A fitted model's guesses for real and hypothetical materials (not first-principles results).

We ran ML-r2SCAN+rVV10 on Cmcm Ta$_{3}$N$_{5}$(001) grown on Fm$\bar{3}$m LiH(100) (remark: this method failed a lab check) and found that its work of separation is 1.29 J/m². When Pnma SrHfO3(001) on P21/c As2Se3(010) is calculated with ML-r2SCAN+rVV10 (remark: this method failed a lab check), the work of separation is 0.56 J/m². When P6$_{3}$/mmc SrIn$_{2}$P$_{2}$(10$\bar{1}$0) grown on F$\bar{4}$3m BN(110) is calculated with ML-r2SCAN+rVV10 (remark: this method failed a lab check), the work of separation is 0.39 J/m². When Pnma Rb2ZnCl4(001) on P63mc BeO(10-10) is calculated with ML-r2SCAN+rVV10 (remark: this method failed a lab check), the work of separation is 0.42 J/m². When P4/mbm Hf$_{3}$Si$_{2}$(100) grown on Pnma Ir$_{2}$Si(001) is calculated with ML-r2SCAN+rVV10 (remark: this method failed a lab check), the work of separation is 4.79 J/m². We ran ML-r2SCAN+rVV10 on Pbcn W2C(101) on R-3m Ca2PI(0001) (remark: this method failed a lab check) and found that its work of separation is 0.76 J/m². When P$\bar{3}$m1 BaMg$_{2}$As$_{2}$(0001) grown on Pm$\bar{3}$m KZnF$_{3}$(110) is calculated with ML-r2SCAN+rVV10 (remark: this method failed a lab check), the work of separation is 0.75 J/m². We ran ML-r2SCAN+rVV10 on Fd$\bar{3}$m La$_{2}$Hf$_{2}$O$_{7}$(110) grown on P4$_{2}$/mnm SnO$_{2}$(110) (remark: this method failed a lab check) and found that its work of separation is 1.18 J/m². We ran ML-r2SCAN+rVV10 on F$\bar{4}$3m SiGe(110) grown on P6$_{3}$mc BeO(10$\bar{1}$0) (remark: this method failed a lab check) and found that its work of separation is 0.61 J/m². We ran ML-r2SCAN+rVV10 on Fm$\bar{3}$m Cs$_{2}$PbCl$_{6}$(110) grown on F$\bar{4}$3m BeTe(110) (remark: this method failed a lab check) and found that its work of separation is 0.69 J/m². When Im-3m Li(110) on Ibam Ba2ZnSb2(011), fit 2 is calculated with ML-r2SCAN+rVV10 (remark: this method failed a lab check), the work of separation is 0.91 J/m². When Pm-3m ScAl3(110) on P-3m1 MgO2H2(0001) is calculated with ML-r2SCAN+rVV10 (remark: this method failed a lab check), the work of separation is 0.56 J/m². When Immm Ti$_{3}$B$_{4}$(001) grown on F$\bar{4}$3m InSb(110) is calculated with ML-r2SCAN+rVV10 (remark: this method failed a lab check), the work of separation is 1.95 J/m². When F$\bar{4}$3m AlAs(110) grown on R$\bar{3}$m BaTiF$_{6}$(01$\bar{1}$2) is calculated with ML-r2SCAN+rVV10 (remark: this method failed a lab check), the work of separation is 0.64 J/m². When R-3c Ga2O3(10-11) on Fm-3m KCl(100), fit 2 is calculated with ML-r2SCAN+rVV10 (remark: this method failed a lab check), the work of separation is 0.50 J/m². We ran ML-r2SCAN+rVV10 on Fddd Ag$_{2}$SO$_{4}$(001) grown on R$\bar{3}$m NaInS$_{2}$(10$\bar{1}$4) (remark: this method failed a lab check) and found that its work of separation is 0.75 J/m². When Im$\bar{3}$m Ta(110) grown on Fm$\bar{3}$m Ni(110) is calculated with ML-r2SCAN+rVV10 (remark: this method failed a lab check), the work of separation is 5.11 J/m². When Fm$\bar{3}$m TaC(100) grown on I$\bar{4}$2d CuGaSe$_{2}$(110) is calculated with ML-r2SCAN+rVV10 (remark: this method failed a lab check), the work of separation is 0.89 J/m². When I-42d CuGaS2(101) on I4/mcm CuAl2(101) is calculated with ML-r2SCAN+rVV10 (remark: this method failed a lab check), the work of separation is 1.33 J/m². We ran ML-r2SCAN+rVV10 on Fm$\bar{3}$m HfO$_{2}$(111) grown on Fm$\bar{3}$m BaO(100) (remark: this method failed a lab check) and found that its work of separation is 0.55 J/m². We ran ML-r2SCAN+rVV10 on Fm$\bar{3}$m BaF$_{2}$(110) grown on F$\bar{4}$3m YPtSb(110) (remark: this method failed a lab check) and found that its work of separation is 0.85 J/m². When P6$_{3}$/mmc Zr$_{3}$Al$_{3}$C$_{5}$(0001) grown on P4$_{2}$/nmc HfO$_{2}$(101) is calculated with ML-r2SCAN+rVV10 (remark: this method failed a lab check), the work of separation is 1.87 J/m². We ran ML-r2SCAN+rVV10 on P6$_{3}$/mmc AlTi$_{4}$N$_{3}$(0001) grown on Pm$\bar{3}$m NdB$_{6}$(111) (remark: this method failed a lab check) and found that its work of separation is 3.97 J/m². When Pnma GdGaO$_{3}$(100) grown on Fm$\bar{3}$m RbI(110) is calculated with ML-r2SCAN+rVV10 (remark: this method failed a lab check), the work of separation is 0.51 J/m².